These calculated values have been blurred a little, so none is exact.

The value we adopt for the approximate r2SCAN transition level above valence band (+4/+2) of Cl on C's site next to interstitial H in 4H-SiC (P63mc) (remark: Cl_C–H_i(+4) may not be converged) is -0.60 eV.
Result for interstitial O diffusion in fluorite-type cobalt disilicide, approximate r2SCAN level, migration barrier (in all three dimensions): 0.90 eV.
For reference, the approximate HSE06 + SOC hole barrier from the first layer into the second for ZnSe0.75Te0.25/In0.5625Ga0.4375As0.375P0.625 on Ge(110) is about -0.30 eV.
Based on approximate r2SCAN, the energy relative to the main interface site (in place of In, in the second atomic layer of In0.5Ga0.5As) for Si in place of Al, Ga or In at the interface of In0.5Al0.5As on In0.5Ga0.5As(001) (1.44×10¹⁴ per cm²) is estimated at about 0.0 eV.
